crystal & symmetry & method & result \\
\hline
LuMoO4Cl & P-1 & ML-DFT-r2SCAN & predicted least direct gap 3.3 eV \\
tetragonal BaNb4O6(001)/cubic zinc sulfide (110) & - & ML-r²SCAN+rVV10 & shortest distance across 2.6 Å \\
ordered Ba2HfSn0.875Ge0.125N4 & No. 10 & ML-DFT-r2SCAN & strongest infrared line 370 cm-1 \\
I4/mcm Hf2Si(101) on P63/mmc Pm(0001) & - & ML-r²SCAN+rVV10 & contact potential 0.2 eV \\
Zr2V2Ga3Mo2C3 & No. 164 & ML-DFT-r2SCAN & lowest plasma frequency 1.6 eV \\
HfAl3Zn4Ga5Au11 & P-1 & ML-DFT-r2SCAN & resistivity times mean free path along best axis 13 ×10⁻¹⁶ Ω m² \\
Sc3Co7Al2 & No. 166 & ML-DFT-r2SCAN & hydrostatic bulk modulus 135 GPa \\
Li2TiSi6O15 & No. 9 & ML-DFT-r2SCAN & hole density of states mass 11 m_e \\
Sr18In6CSe3 & No. 164 & ML-DFT-r2SCAN & elastic constant (C11) 45 GPa \\
Rb6Na6Mo5O17 & P-1 & ML-r²SCAN+U & magnetisation 0.00 T \\
InTi2Au & No. 139 & ML-DFT-r2SCAN & states at Fermi level with spin-orbit coupling 0.57 per eV per atom \\
CrRuSn & No. 189 & ML-DFT-r2SCAN & widest phonon gap 1 cm-1 \\